According to ML-DFT-r2SCAN, triclinic chromium iron cobalt nitride Cr2FeCoN4 [P1, no. 1] has a largest local spin moment inside an integration sphere of 2.8 Bohr magnetons.
At the ML-DFT-r2SCAN level, Sc2Ti2Mn3NiGe2 [Pmmm] shows a largest local spin moment inside an integration sphere of 3.3 Bohr magnetons.
At the ML-r2SCAN+U level, rhombohedral zinc manganese indium oxide ZnMnIn2O6 [R3m, no. 160] shows a largest local spin moment inside an integration sphere of 2.7 Bohr magnetons.
At the ML-r2SCAN+U level, monoclinic lead manganese oxide Pb7Mn4O15 [Pc, no. 7] shows a largest local spin moment inside an integration sphere of 3.2 Bohr magnetons.
According to ML-DFT-r2SCAN, trigonal Li-Fe-Pt compound LiFe2Pt16 [P3m1, no. 156] has a largest local spin moment inside an integration sphere of 3.6 Bohr magnetons.
At the ML-DFT-r2SCAN level, triclinic Nb3Si5Ir3Os4 [P1, no. 1] shows a largest local spin moment inside an integration sphere of 0.4 Bohr magnetons.
According to ML-r2SCAN+U, Zn2IrRu3Pt2O14 [Pmm2] has a largest local spin moment inside an integration sphere of 1.1 Bohr magnetons.
At the ML-DFT-r2SCAN level, Ni2Sb3 [R-3c] shows a largest local spin moment inside an integration sphere of 0.3 Bohr magnetons.
According to ML-DFT-r2SCAN, monoclinic strontium uranium nitride Sr4UN4 [Pc, no. 7] has a largest local spin moment inside an integration sphere of 0.5 Bohr magnetons.
According to ML-DFT-r2SCAN, xenotime-type gadolinium arsenate has a largest local spin moment inside an integration sphere of 6.9 Bohr magnetons.
According to ML-DFT-r2SCAN, Ti3V2Fe4As4P2 [P-3m1] has a largest local spin moment inside an integration sphere of 2.4 Bohr magnetons.
At the ML-r2SCAN+rVV10 level, triclinic Ge26H30Cu2Cl4O10 [P-1, no. 2] shows a largest local spin moment inside an integration sphere of 0.6 Bohr magnetons.
At the ML-r2SCAN+U level, trigonal cobalt copper bismuth fluoride CoCu5BiF16 [P3, no. 143] shows a largest local spin moment inside an integration sphere of 2.9 Bohr magnetons.
According to ML-r2SCAN+U, AlVO(BO3) [Cmc21] has a largest local spin moment inside an integration sphere of 2.2 Bohr magnetons.
According to ML-DFT-r2SCAN, orthorhombic Co-Pd-Al compound Co2Pd6Al [Fmmm, no. 69] has a largest local spin moment inside an integration sphere of 2.2 Bohr magnetons.
According to ML-r2SCAN+U, monoclinic GeMnF5 [C2/c, no. 15] has a largest local spin moment inside an integration sphere of 4.0 Bohr magnetons.
According to ML-DFT-r2SCAN, tetragonal calcium magnesium nickel arsenide Ca3Mg3Ni14As8 [I4mm, no. 107] has a largest local spin moment inside an integration sphere of 0.4 Bohr magnetons.
At the ML-DFT-r2SCAN level, hexagonal Ce-Zr-Pb compound CeZrPb [P63/mmc, no. 194] shows a largest local spin moment inside an integration sphere of 1.0 Bohr magnetons.
At the ML-DFT-r2SCAN level, W5MnCu6 [Immm] shows a largest local spin moment inside an integration sphere of 3.5 Bohr magnetons.
At the ML-DFT-r2SCAN level, cubic iron indium germanide Fe2InGe [Fm-3m, no. 225] shows a largest local spin moment inside an integration sphere of 2.4 Bohr magnetons.
According to ML-DFT-r2SCAN, tetragonal Y3NiSiS7 [P-4n2, no. 118] has a largest local spin moment inside an integration sphere of 0.9 Bohr magnetons.
According to ML-DFT-r2SCAN, rhombohedral Ta-Ru compound Ta6Ru7 [R-3m, no. 166] has a largest local spin moment inside an integration sphere of 0.4 Bohr magnetons.
At the ML-r2SCAN+U level, orthorhombic Ge3TeMo2O15 [Cmc21, no. 36] shows a largest local spin moment inside an integration sphere of 0.8 Bohr magnetons.
At the ML-DFT-r2SCAN level, CuTa6K3S6 [C2/m] shows a largest local spin moment inside an integration sphere of 0.3 Bohr magnetons.
At the ML-DFT-r2SCAN level, monoclinic copper titanium selenide CuTiSe2 [P21/m, no. 11] shows a largest local spin moment inside an integration sphere of 0.9 Bohr magnetons.
According to ML-DFT-r2SCAN, monoclinic manganese vanadium chromium phosphide MnV2Cr2P6 [C2/m, no. 12] has a largest local spin moment inside an integration sphere of 2.5 Bohr magnetons.
At the ML-DFT-r2SCAN level, trigonal ZrVGeN [P-3m1, no. 164] shows a largest local spin moment inside an integration sphere of 0.9 Bohr magnetons.
At the ML-DFT-r2SCAN level, tetragonal lanthanum neptunium uranium arsenide La8NpUAs8 [P-421m, no. 113] shows a largest local spin moment inside an integration sphere of 3.4 Bohr magnetons.
At the ML-r2SCAN+rVV10 level, monoclinic manganese nickel telluride MnNi2Te3 [P21/m, no. 11] shows a largest local spin moment inside an integration sphere of 3.8 Bohr magnetons.
According to ML-DFT-r2SCAN, tetragonal Ta-Co-Au compound Ta3Co2Au [P4/mmm, no. 123] has a largest local spin moment inside an integration sphere of 1.5 Bohr magnetons.
According to ML-DFT-r2SCAN, tetragonal Mg-Fe-Zn compound Mg3FeZn4 [P4/mmm, no. 123] has a largest local spin moment inside an integration sphere of 2.9 Bohr magnetons.
According to ML-r2SCAN+U, tetragonal yttrium molybdenum fluoride YMo2F11 [P4/m, no. 83] has a largest local spin moment inside an integration sphere of 1.0 Bohr magnetons.